{"formula": "Hf2MnN4 (111) surface", "sg": "Fd-3m, cubic", "xc": "ML-r2SCAN", "work function Φ [eV]": 3.37}